Crystal; Space group; System; Method; Remark; Result
Ga2FeSiSn4Rh4; Cm; -; ML-r2SCAN; -; predicted band gap Eg 0.00 eV
Mn4V3Ge2O18; P-1; -; ML-r2SCAN; -; isotope-pure κph at T = 300 K, averaged over directions (BTE, r2SCAN) 3.9 W/(m K)
RhAu2Zn; P4/mmm; -; ML-r2SCAN; -; E_form -0.15 eV atom⁻¹
TiN (001)/B-terminated ScB2 (0001) (aluminium diboride structure) interface; -; -; ML-r²SCAN+rVV10; this method failed a lab check; W_sep 3.28 J/m2
CuPd3Se6 (12-32) surface; R3; -; an ML model of the study of adsorption in HSE06+D4 (starting from r²SCAN's structures); -; energy of adsorption of hydrogen from D4-corrected HSE06 -0.22 eV
Na3FeO3; I4/mmm; -; ML-r²SCAN+U; without LO-TO splitting; maximum zone-center phonon frequency (no LO-TO splitting) 691 1/cm
a-Ga28Ge20Te29S23 (at.%); -; -; ML-r²SCAN+rVV10; a learned potential made the glass; energy of formation from the elements -0.30 eV atom⁻¹
Ga2AsSb (110)/BeCu interface; -; -; ML-r2SCAN; -; areal energy density of the interface 1.16 J/m2
Ni5CdO6; C2/m; point defect La_Cd; ML-HSE06; further charges may be stable; transition level ε(+/0) measured from the VBM 3.33 eV
Ga0.4375In0.5625As/GaSb0.4375As0.5625 heterojunction, strained to AlSb (001); -; -; ML-HSE06 with spin–orbit coupling; this method failed a lab check; valence band discontinuity ΔEv (positive if higher in In0.5625Ga0.4375As) -0.28 eV
CrMgO4; Pna21; -; ML-r²SCAN+U; -; shear modulus 32.9 GPa
Sr16Zr7Pb7W2O48; Fmm2; -; ML-r2SCAN; -; hole effective mass 2.23 mₑ